Surrogate-model predictions

R-3m Sb(0001) on F-43m AlP(110) was studied in ML-estimated r²SCAN+rVV10 (remark: this method failed a lab check: work of separation), where its work of separation equals 0.4 J/m².
Ti(0001) on NbB(010) (CrB structure) was studied in ML-estimated r²SCAN+rVV10 (remark: this method has passed no lab check, and failed one on pairs that react), where its work of separation equals 4.6 J/m².
Within ML-estimated r²SCAN+rVV10, Pm-3m MgPd(110) on Fm-3m Li3Sb(110) (remark: this method failed a lab check: work of separation) is found to have a work of separation of 1.6 J/m².
P4/nmm ZrSiSe(001) on R-3c Al2O3(11-23) was studied in ML-estimated r²SCAN+rVV10 (remark: this method failed a lab check: work of separation), where its work of separation equals 0.6 J/m².
Within ML-estimated r²SCAN+rVV10, orthorhombic Cu₂SnTe₃(010) on top of hexagonal Nb₃S₄(101̄0) is found to have a work of separation of 1.2 J/m².
fcc Pt(111) on top of tetragonal Ir₃Si(110) was studied in ML-estimated r²SCAN+rVV10, where its work of separation equals 4.4 J/m².
hexagonal ZrB₂(112̄0) on top of fcc Pb(110) was studied in ML-estimated r²SCAN+rVV10, where its work of separation equals 2 J/m².
an Y(0001) coating on GeO₂(100) (rutile type) was studied in ML-estimated r²SCAN+rVV10 (remark: this method failed a lab check: a work of adhesion's change between two substrates), where its work of separation equals 4.5 J/m².
P-62m Pd2Si(11-21) on Cmcm Hf3AlN(001) was studied in ML-estimated r²SCAN+rVV10, where its work of separation equals 3.4 J/m².
hexagonal MnBi(101̄0) on top of TiO₂(110) [P4₂/mnm] was studied in ML-estimated r²SCAN+rVV10 (remark: this method failed a lab check: work of separation), where its work of separation equals 0.6 J/m².
cubic LaPb₃(110) on top of tetragonal BaNb₇O₉(001) was studied in ML-estimated r²SCAN+rVV10, where its work of separation equals 1.4 J/m².
Cmcm CaTi2O4(021) on R3m MoS2(0001) was studied in ML-estimated r²SCAN+rVV10 (remark: this method failed a lab check: work of separation), where its work of separation equals 1.6 J/m².
P4/mmm MnGa(001) on Fm-3m NaCl(110) was studied in ML-estimated r²SCAN+rVV10 (remark: this method failed a lab check: work of separation), where its work of separation equals 0.5 J/m².
Within ML-estimated r²SCAN+rVV10, pyrite-type PdAs₂(100) on top of hexagonal Dy(0001) is found to have a work of separation of 3.1 J/m².
α-Ta(110) on top of tetragonal Hf₃Ge(100) was studied in ML-estimated r²SCAN+rVV10, where its work of separation equals 3.9 J/m².
cubic Laves phase ZrW₂(111) on top of WC-type MoP(0001) was studied in ML-estimated r²SCAN+rVV10, where its work of separation equals 6.6 J/m².
Fm-3m Au(110) on P42/mnm SnO2(100) was studied in ML-estimated r²SCAN+rVV10 (remark: this method failed a lab check: work of separation), where its work of separation equals 1 J/m².
a Ga(010) coating on WC-terminated ζ-Fe2N-type W₂C(110) was studied in ML-estimated r²SCAN+rVV10 (remark: this method has passed no lab check, and failed one on pairs that react), where its work of separation equals 3 J/m².
Within ML-estimated r²SCAN+rVV10, a TiN(001) coating on ZrO2-terminated cubic perovskite-type BaZrO₃(001) (remark: this method failed a lab check: a work of adhesion's change between two substrates) is found to have a work of separation of 1 J/m².
Within ML-estimated r²SCAN+rVV10, P63/mmc Co(10-10) on Fm-3m ThP(100) is found to have a work of separation of 3.2 J/m².
monoclinic Hf₂Te(001) on top of TiO₂(100) [P4₂/mnm] was studied in ML-estimated r²SCAN+rVV10 (remark: this method failed a lab check: work of separation), where its work of separation equals 1.2 J/m².
orthorhombic Zr₃AlN(001) on top of rhombohedral InGaZnO₄(112̄0) was studied in ML-estimated r²SCAN+rVV10 (remark: this method failed a lab check: work of separation), where its work of separation equals 3.1 J/m².
Within ML-estimated r²SCAN+rVV10, monoclinic Hf₂Te(100) on top of CsCl-type NdZn(110) is found to have a work of separation of 1.9 J/m².
cubic Nb₃Ge(111) on top of tetragonal Mo₂B(101) was studied in ML-estimated r²SCAN+rVV10, where its work of separation equals 4.8 J/m².